Estimates, from a fitted model

Columns: ML-estimated incompressibility [GPa]; ML-estimated Young's modulus [GPa]; ML-estimated volume per atom [Å³]; ML-estimated characteristic Debye temperature [K]
Zn0.99Pd0.01O, 140 117 12.03 422
Cs4Si24, 78 121 21.2 414
Fe2MoO6 [Pbcn, orthorhombic], 190 198 10.60 536
Cd(HTl)2, 23 23.5 18.83 116
MgCo2P2, 130 206 12.73 465
HfSb, 100 141 23.3 254
Ti6MgGeB4, 150 271 12.80 642
BInTi2, 120 183 15.37 425
Ti2Ce0.3C0.7, 130 180 15.59 441
Ta0.3W0.7B, 340 547 10.43 550
Co0.99Rh0.01Te2, 80 109 21.7 275
RbS3, 13 19.0 28.0 179
Sc2MoAu2, 130 138 18.33 263
Nb3Pd, 210 210 17.10 315
Cu2GaMn, 110 114 13.18 300
CrSeBr, 19 41.1 23.5 213
K0.95Tl0.05BrO3, 19 29.5 17.12 236
Cr0.78Sm0.22, 90 113 16.32 321
Li2MgS2O12H8, 35 46.9 9.49 450
Ni3H8N22, 32 52 9.89 419
SrTe3, 29 45.0 32.5 179
Ta0.81V0.03Co0.97Sb, 150 188 17.62 322
TaN0.9085Al0.0185, 330 407 10.97 419
Sr3MgTaNbS9, 63 80 22.4 294
MnPdP2O7, 68 85 12.24 394
Zr8B11, 200 410 11.84 726
EuWS4, 36 45.1 24.1 204
BiPF8, 23 34.2 14.55 234
Sm2(WO4)3 [C2/c, monoclinic], 80 94 13.95 304
Fe2PdBr6Cl2, 14 19.7 28.1 137
Ho0.1Tm0.9PO4, 150 169 11.75 502
YbAl2Rh2, 140 129 17.38 279